Q: What does ML-r²SCAN give for Cu on In2AsP(001)?
A: The specific interfacial energy is 0.93 J/m².

Task: estimate the ML-r2SCAN+rVV10 result for the Al (001)/K-terminated KMgF3 (001) (cubic perovskite type) interface (remark: this method failed a lab check).
Answer: W_sep 0.23 J/m²

Q: What does an ML model of a learned potential give for amorphous Al19.6Si18.1O56.1N6.2?
A: The mass density (ρ) is 2.62 g/cm³.

Q: What does ML-HSE06 give for Na3Si3As4P [Fm-3m]?
A: The predicted band gap is 1.91 eV.

Q: What does ML-r2SCAN+U give for a (10-10) slab of stillwellite-type LaGeBO5 [P3121]?
A: The ionization energy is 7.23 eV.

Q: What does an ML model of the study of adsorption in HSE06 (starting from r2SCAN's structures) give for a (010) slab of Hg3Zn6Mg2Se10S [Cc]?
A: The energy of hydrogen adsorption with the Heyd–Scuseria–Ernzerhof (HSE06) functional is 1.07 eV.

Q: What does ML-r2SCAN+rVV10 with HSE06 band edges give for a Nb2B3 (010) (Cmcm)/SrTiO3 (100) (Pm-3m) Schottky contact (remark: this method failed a lab check)?
A: The Schottky barrier Φn is 0.34 eV.

Q: What does ML-r²SCAN give for CoZr3Pa2 [P63/mmc]?
A: The G is 41.4 GPa.

Q: What does ML-r2SCAN, quasi-harmonic to first order give for Ni6Sc3Ge2 [Im-3m]?
A: The mean linear thermal expansion coefficient at 300 K from r2SCAN is 12.1 ppm/°C.

Task: estimate the ML-r²SCAN result for Sn4Pa2O9 [I4/m].
Answer: bulk modulus K 35.5 GPa

Q: What does ML-r2SCAN with HSE06 band edges give for a niobium-for-molybdenum substitution (Nb(Mo)) in MoBa3O6 [P21/c] (remark: further charges may be stable)?
A: The acceptor level (-1/0) above Ev is 1.13 eV.

Q: What does ML-r²SCAN give for a (112) slab of Au3Ni8Al2Ti2 [C2/m]?
A: The work function is 4.75 eV.

Q: What does ML-r²SCAN give for GeIrSe [P21/c] (remark: without LO-TO splitting)?
A: The maximum zone-center phonon frequency (no LO-TO splitting) is 304 cm⁻¹.

Task: estimate the ML-r2SCAN+rVV10 result for amorphous Sb oxynitride with 87% N (remark: a learned potential made the glass).
Answer: tensile modulus 50.9 GPa

Task: estimate the ML-r²SCAN result for largely disordered CaSr on amorphous HfO2 (remark: a learned potential made the glass; this method failed a lab check).
Answer: effective gate work function φm,eff 3.22 eV

Task: estimate the ML-r²SCAN result for Ta4SC3 [P63/mmc].
Answer: bare plasma frequency ωpl 3.72 eV

Q: What does ML-r²SCAN give for Sr on AlN(10-10)?
A: The specific interfacial energy is 1.43 J/m².

Task: estimate the ML-r²SCAN result for Pt2Sc5P [I4/mcm].
Answer: E_f -1.12 eV/atom

Task: estimate the ML-r2SCAN and r2SCAN+rVV10 result for Nd3K3P4S16 [C2/c].
Answer: electronic part of the relative permittivity (εel) 4.56

Task: estimate the ML-r²SCAN result for Cu3EuIn3O10H2 [P21/c].
Answer: mh 7.4 mₑ

Q: What does ML-r²SCAN give for ZnK2O2 [Pbcn] (remark: without LO-TO splitting)?
A: The maximum zone-center phonon frequency (no LO-TO splitting) is 566 cm⁻¹.

Q: What does ML-r2SCAN+rVV10 give for P-3m1 TiS2(0001) on Fm-3m Ar(111), fit 4 (remark: this method failed a lab check)?
A: The W_sep is 0.13 J/m².

Q: What does ML-r2SCAN with HSE06 band edges give for a nitrogen-for-sulfur substitution (N(S)) in AlGaCu2Se2S2 [C2] (remark: further charges may be stable)?
A: The acceptor level (-1/0) above Ev is 0.48 eV.

Q: What does an ML model of a dielectric-dependent hybrid with spin–orbit coupling give for β-In0.25Ga1.75O3/β-AlIn0.25Ga0.75O3, strained to β-Al0.75Ga1.25O3 (010) (remark: this method failed a lab check)?
A: The valence-band offset (β-In0.25Ga1.75O3 minus β-AlIn0.25Ga0.75O3) is 0.07 eV.

Task: estimate the ML-HSE06 with spin–orbit coupling result for Hg0.5625Zn0.4375S0.5Se0.5/Hg0.5Zn0.5S, strained to AlP0.5625Sb0.4375 (001) (remark: this method failed a lab check).
Answer: valence-band offset (Hg0.5625Zn0.4375S0.5Se0.5 minus Hg0.5Zn0.5S) 0.24 eV

Task: estimate the ML-r²SCAN result for NbIn on amorphous Al2O3 (remark: a learned potential made the glass).
Answer: unrelaxed W_sep 0.57 J/m²

Q: What does ML-r2SCAN+rVV10 give for a neutral tellurium monovacancy (V(Te)) in Hg6CaTe3Se6 [P3m1] (in the tellurium-rich limit)?
A: The formation energy is 0.75 eV.

Task: estimate the ML-r²SCAN result for Ga2Si3Ni6Ge [R-3m].
Answer: bulk modulus K 169 GPa

Q: What does ML-HSE06 give for a tin monovacancy (V(Sn)) in ordered Sn0.75Ge0.25O2 [I-42m] (remark: further charges may be stable)?
A: The donor level (0/+1) above Ev is 1.50 eV.

Q: What does ML-r2SCAN+rVV10 with HSE06 band edges give for the Fe (110)/LiNbO3 (11−20) (lithium niobate type) interface?
A: The Schottky barrier Φn is 0.94 eV.

Q: What does ML-r²SCAN give for amorphous Fe65B15Ba20 (remark: a learned potential made the glass)?
A: The formation energy is 0.12 eV/atom.

Q: What does ML-HSE06 give for interstitial strontium (Sr(i)) in SnZrSrBaO6 [F-43m] (remark: further charges may be stable)?
A: The donor level (0/+1) above Ev is 4.80 eV.